BaPdZn2Ga in Imm2, No. 44; ML-DFT (r2SCAN); shear modulus 16.6 GPa
Cr3Pd5Se2 in P1, No. 1; ML-DFT (r2SCAN); shear modulus 31.4 GPa
CdAl4As4S in I-4, No. 82; ML-r2SCAN+rVV10; shear modulus 36.1 GPa
Co6RhPt in Fmm2; ML-DFT (r2SCAN); shear modulus 89 GPa
Sr10Cu5Ir6Pd4 in R-3, No. 148; ML-DFT (r2SCAN); shear modulus 26.6 GPa
TlNdN2 in P2_1/c, No. 14; ML-r2SCAN+rVV10; shear modulus 39.1 GPa
HoTl in Pm-3m, No. 221; ML-DFT (r2SCAN); shear modulus 19.1 GPa
Li3Hf14Fe9Ni9P20 in Ima2; ML-DFT (r2SCAN); shear modulus 100 GPa
magnesium antimonate (MgSb2O6) in Pbam, No. 55; ML-DFT (r2SCAN); shear modulus 95 GPa
Ti5Rh4In in P4/mmm; ML-DFT (r2SCAN); shear modulus 61 GPa
BaHf2Mo in Cmcm, No. 63; ML-r2SCAN+rVV10; shear modulus 20.8 GPa
AlCr2Fe6C12S3 in I4/mmm; ML-DFT (r2SCAN); shear modulus 99 GPa